ML estimates for known or invented materials (not simulated directly):

ML-r2SCAN run on Fe1 Sn3 Ti4 W1 in #99 finished: perceptual lightness L* = 77.6
ML-r2SCAN run on Al1 Sn3 V2 Y2 in #47 finished: perceptual lightness L* = 75.8
ML-r2SCAN run on Co1 Ge6 Mo2 in #21 finished: perceptual lightness L* = 78.8
ML-r2SCAN run on Bi1 Hf1 P1 Ti1 in #164 finished: perceptual lightness L* = 73.9
ML-r2SCAN run on Ti3Nb2Zn3 in Immm finished: perceptual lightness L* = 80.0
ML-r2SCAN run on Au5 Pd1 Y4 in #123 finished: perceptual lightness L* = 73.0
ML-r2SCAN run on Cu2 La2 Pd5 Ti1 in #127 finished: perceptual lightness L* = 76.5
ML-r2SCAN run on Ga1 In8 La2 in #123 finished: perceptual lightness L* = 87.7
ML-r2SCAN run on Ru4MgZn2Ga in R-3m finished: perceptual lightness L* = 77.2
ML-r2SCAN run on Ir1 Mg1 Pt1 Sc1 in #99 finished: perceptual lightness L* = 83.7
ML-r2SCAN run on Pd3 Pr2 Pt4 in #198 finished: perceptual lightness L* = 79.4
ML-r2SCAN run on C1 Ge2 W2 Y2 in #139 finished: perceptual lightness L* = 75.1
ML-r2SCAN run on Au1 Co2 Zn5 in #139 finished: perceptual lightness L* = 79.2
ML-r2SCAN run on YIrZn in Cmcm finished: perceptual lightness L* = 76.0
ML-r²SCAN+rVV10 run on PaClTeF in R3m finished: perceptual lightness L* = 58.6
ML-r2SCAN run on Zr4CuPt in P4/mmm finished: perceptual lightness L* = 81.8
ML-r2SCAN run on Ba4 Ga1 Nb3 in #25 finished: perceptual lightness L* = 75.7
ML-r2SCAN run on Cu1 Ni2 Tb3 Zn3 in #189 finished: perceptual lightness L* = 79.9
ML-r2SCAN run on Al2 Sb1 Sc3 in #123 finished: perceptual lightness L* = 77.7
ML-r2SCAN run on Pd1 Rh1 Te1 in #62 finished: perceptual lightness L* = 78.2
ML-r2SCAN run on Ir2 Ni8 Zn1 in #12 finished: perceptual lightness L* = 86.2
ML-r2SCAN run on Au4 Ca5 Si1 in #12 finished: perceptual lightness L* = 80.7
ML-r2SCAN run on La3Co2Sn4 in C2/m finished: perceptual lightness L* = 73.8
ML-r2SCAN run on Zr5In in C2/m finished: perceptual lightness L* = 79.9